Surrogate-model predictions

Q: What does ML-estimated r²SCAN+rVV10 give for C2/c BiVO$_4$(010) on Fm$\bar{3}$m LaN(100)?
A: The work of separation W$_{sep}$ is 1.39 J m-2.

Task: estimate the ML-estimated r²SCAN+rVV10 result for P4/mcc TaTe$_4$(100) on P2/c ScNbO$_4$(11$\bar{1}$) (remark: this method failed a lab check: work of separation).
Answer: work of separation W$_{sep}$ 0.4 J m-2